Surrogate-model predictions (not first-principles results).

Calculations on Tl (0001) on rock salt-structured KCl (001) with ML-r2SCAN+rVV10 with HSE06 band edges yield an E_c − E_F at the interface of 2.54 eV.

Calculations on Fe (110) on Zr-terminated orthorhombic perovskite-structured SrZrO3 (010) with ML-r2SCAN+rVV10 with HSE06 band edges yield an E_c − E_F at the interface of 1.78 eV.

With ML-r2SCAN+rVV10 with HSE06 band edges, we obtain for Ru (0001) on Zr-terminated orthorhombic perovskite-structured CaZrO3 (010) an E_c − E_F at the interface of 2.37 eV.

Calculations on Ni(001) on SiC(10−10) (4H structure) with ML-r2SCAN+rVV10 with HSE06 band edges yield an E_c − E_F at the interface of 1.78 eV.

Calculations on Cu3Au(111) on C(110) (diamond structure) with ML-r2SCAN+rVV10 with HSE06 band edges yield an E_c − E_F at the interface of 4.06 eV.

Calculations on CuZn(110) on KBr(110) (rock salt structure) with ML-r2SCAN+rVV10 with HSE06 band edges yield an E_c − E_F at the interface of 2.64 eV.

Calculations on Pt (111) on BN (0001) (layered boron nitride type) with ML-r2SCAN+rVV10 with HSE06 band edges yield an E_c − E_F at the interface of 4.15 eV.

Calculations on RuAl(110) on CaTiO3(001) (orthorhombic perovskite structure) with ML-r2SCAN+rVV10 with HSE06 band edges yield an E_c − E_F at the interface of 0.22 eV.

Calculations on Ta (110) on β-NaFeO2-structured LiGaO2 (010) with ML-r2SCAN+rVV10 with HSE06 band edges yield an E_c − E_F at the interface of 0.88 eV.

With ML-r2SCAN+rVV10 with HSE06 band edges, we obtain for Ag(111) on LiTaO3(10−10) (lithium niobate structure) an E_c − E_F at the interface of 1.52 eV.

Calculations on Pt (001) on TiO2 (100) (rutile type) with ML-r2SCAN+rVV10 with HSE06 band edges yield an E_c − E_F at the interface of 0.59 eV.

Calculations on Ru(0001) on BaO-ended BaTiO3(001) (cubic perovskite structure) with ML-r2SCAN+rVV10 with HSE06 band edges yield an E_c − E_F at the interface of 2.37 eV.

Calculations on Ni (111) on rhombohedral trifluoride-structured AlF3 (10−10) with ML-r2SCAN+rVV10 with HSE06 band edges yield an E_c − E_F at the interface of 2.62 eV.

With ML-r2SCAN+rVV10 with HSE06 band edges, we obtain for Pd (111) on Ca-terminated orthorhombic perovskite-structured CaZrO3 (010) an E_c − E_F at the interface of 2.70 eV.

Calculations on CuZn (110) on orthorhombic perovskite-structured CaTiO3 (001) with ML-r2SCAN+rVV10 with HSE06 band edges yield an E_c − E_F at the interface of 0.27 eV.

With ML-r2SCAN+rVV10 with HSE06 band edges, we obtain for TiN (001) on antifluorite-structured Li2O (111) an E_c − E_F at the interface of 3.31 eV.

With ML-r2SCAN+rVV10 with HSE06 band edges, we obtain for Ir (001) on orthorhombic perovskite-structured YAlO3 (001) an E_c − E_F at the interface of 3.99 eV.

Calculations on Pt3Sn (111) on scheelite-structured HfGeO4 (001) with ML-r2SCAN+rVV10 with HSE06 band edges yield an E_c − E_F at the interface of 2.15 eV.

With ML-r2SCAN+rVV10 with HSE06 band edges, we obtain for Zr (0001) on TiO2 (101) (anatase type) an E_c − E_F at the interface of 0.04 eV.

Calculations on Sb (0001) on ZrO2 (−111) (baddeleyite type) with ML-r2SCAN+rVV10 with HSE06 band edges yield an E_c − E_F at the interface of 1.68 eV.

With ML-r2SCAN+rVV10 with HSE06 band edges, we obtain for CuZn (110) on TiO2 (101) (anatase type) an E_c − E_F at the interface of 0.16 eV.

With ML-r2SCAN+rVV10 with HSE06 band edges, we obtain for Al (111) on thortveitite-structured Sc2Si2O7 (111) an E_c − E_F at the interface of 1.59 eV.

With ML-r2SCAN+rVV10 with HSE06 band edges, we obtain for CuAu (101) on rock salt-structured KCl (110) an E_c − E_F at the interface of 2.98 eV.

With ML-r2SCAN+rVV10 with HSE06 band edges, we obtain for Pd (001) on X2 oxyorthosilicate-structured Y2SiO5 (001) an E_c − E_F at the interface of 3.92 eV.